BaCo2(PO4)2 in R-3
functional: ML-r2SCAN+U shifted to the HSE06 gap
ordinary refractive index at 589 nm: 1.8